formula  method  remark  n-SBH [eV]
NdS (100) (Fm-3m) contact on Pr2O2Te (103) (I4/mmm)  ML-r2SCAN+rVV10 with HSE06 band edges  this method failed a lab check; 4f levels left out  0.3
Pm-3m SrHg(100) on Fd-3m Si(100)  ML-r2SCAN+rVV10 with HSE06 band edges  this method failed a lab check  0.5
PdSb2 (100) (Pa-3) contact on RuSi (110) (P213)  ML-r2SCAN+rVV10 with HSE06 band edges  this method failed a lab check  0.5
P63/mmc Mg(0001) on P-3m1 MgI2(0001)  ML-r2SCAN+rVV10 with HSE06 band edges  this method failed a lab check  1.2
V3B4 (001) (Immm) contact on MnO (100) (Fm-3m)  ML-r2SCAN+rVV10 with HSE06 band edges  this method failed a lab check  0.8
SrSn (010) (Cmcm) contact on RbO (011) (Immm)  ML-r2SCAN+rVV10 with HSE06 band edges  this method failed a lab check  0.9
P63/mmc Hf(0001) on R-3m CaCN2(01-12)  ML-r2SCAN+rVV10 with HSE06 band edges  this method failed a lab check  1.6
ZrSiS (001) (P4/nmm) contact on BaF2 (110) (Fm-3m)  ML-r2SCAN+rVV10 with HSE06 band edges  this method failed a lab check  4.9
Fm-3m Co2MnAl(110) on P4/nmm LaOCl(001)  ML-r2SCAN+rVV10 with HSE06 band edges  this method failed a lab check  1.8
Fm-3m Cu(110) on R-3m Sr3P2O8(0001)  ML-r2SCAN+rVV10 with HSE06 band edges  this method failed a lab check  3.9
Pm-3m FeCo(110) on P212121 Ag2GeO3(010)  ML-r2SCAN+rVV10 with HSE06 band edges  this method failed a lab check  0.0
TaB2 (10-11) (P6/mmm) contact on KBr (100) (Fm-3m)  ML-r2SCAN+rVV10 with HSE06 band edges  this method failed a lab check  2.2
CoAl (110) (Pm-3m) contact on SrMg2As2 (0001) (P-3m1)  ML-r2SCAN+rVV10 with HSE06 band edges  this method failed a lab check  0.6
I4/mmm Pt2Si(100) on R-3c GaF3(11-20)  ML-r2SCAN+rVV10 with HSE06 band edges  this method failed a lab check  1.7
Bi (0001) (R-3m) contact on BaS3 (001) (P-421m), coincidence cell 2  ML-r2SCAN+rVV10 with HSE06 band edges  this method failed a lab check  0.4
Ti2O (0001) (P-3m1) contact on TiNb3O6 (10-11) (R-3)  ML-r2SCAN+rVV10 with HSE06 band edges  this method failed a lab check  0.5